Estimated by a model fitted to DFT

When NbSi2(10-11) on LiPb(10-11) is calculated with surrogate r2SCAN+rVV10, the work of separation is 1.6 J m-2.
We ran surrogate r2SCAN+rVV10 on Gd2BiO2(101) on NiB(111) and found that its work of separation is 1.6 J m-2.
When P63/mmc Ta2GaC(0001) on R-3m Bi(0001) is calculated with surrogate r2SCAN+rVV10, the work of separation is 1.6 J m-2.
When Fm-3m YP(100) on Fd-3m CoAl2O4(100) is calculated with surrogate r2SCAN+rVV10 (remark: this method failed a lab check: work of separation), the work of separation is 2 J m-2.
We ran surrogate r2SCAN+rVV10 on ZrRh3(100) on Ca2AsI(10-14) (remark: this method failed a lab check: work of separation) and found that its work of separation is 1.9 J m-2.
When V6C5(0001) on Al(111) is calculated with surrogate r2SCAN+rVV10, the work of separation is 4.1 J m-2.
When Rb2P3(111) on cubic ZrO2(111) is calculated with surrogate r2SCAN+rVV10, the work of separation is 0.6 J m-2.
We ran surrogate r2SCAN+rVV10 on SiO2(001) [P41212] on Ca3BiN(100) and found that its work of separation is 3.2 J m-2.
When TaGe2(10-10) on PtTe(0001) is calculated with surrogate r2SCAN+rVV10, the work of separation is 1.4 J m-2.
When HfIr3(100) on Sr2Si(001) is calculated with surrogate r2SCAN+rVV10 (remark: this method failed a lab check: work of separation), the work of separation is 3.3 J m-2.
We ran surrogate r2SCAN+rVV10 on Cr5B3(101) on Cu2WS4(001) (remark: this method failed a lab check: work of separation) and found that its work of separation is 2 J m-2.
When Ti5Se4(100) on LaH2(111) is calculated with surrogate r2SCAN+rVV10, the work of separation is 0.8 J m-2.
We ran surrogate r2SCAN+rVV10 on HoRh(111) on Na(110) and found that its work of separation is 1.3 J m-2.
We ran surrogate r2SCAN+rVV10 on Nb2B3(111) on TaRu(110) and found that its work of separation is 4.3 J m-2.
We ran surrogate r2SCAN+rVV10 on a film of Os(0001) on Li2CO3(001) (zabuyelite type) (remark: this method failed a lab check: a work of adhesion's change between two substrates) and found that its work of separation is 0.5 J m-2.
We ran surrogate r2SCAN+rVV10 on P4/mmm FePd(101) on Pm-3m SrHg(110) and found that its work of separation is 2.2 J m-2.
We ran surrogate r2SCAN+rVV10 on a film of Al(001) on Mo5Si3(101) (W5Si3 type) (remark: this method has passed no lab check, and failed one on pairs that react) and found that its work of separation is 3.3 J m-2.
When NbRu(101) on cubic GeTe(100) is calculated with surrogate r2SCAN+rVV10 (remark: this method failed a lab check: work of separation), the work of separation is 2.5 J m-2.
When Im-3m Ta(100) on I4/mmm Ca2ZnN2(001) is calculated with surrogate r2SCAN+rVV10 (remark: this method failed a lab check: work of separation), the work of separation is 2.4 J m-2.
When K2Se3(110) on ZrS2(0001) is calculated with surrogate r2SCAN+rVV10, the work of separation is 0.3 J m-2.
When Pt3Te4(0001) on Hf2Si(101) is calculated with surrogate r2SCAN+rVV10, the work of separation is 1.7 J m-2.
We ran surrogate r2SCAN+rVV10 on Ru7B3(10-10) on HgIn(01-12) and found that its work of separation is 2.8 J m-2.
We ran surrogate r2SCAN+rVV10 on CoGa(110) on AuBr(001) (remark: this method failed a lab check: work of separation) and found that its work of separation is 0.4 J m-2.
We ran surrogate r2SCAN+rVV10 on Nb2Se3(10-1) on HfO2(001) [Pbca] (remark: this method failed a lab check: work of separation) and found that its work of separation is 0.4 J m-2.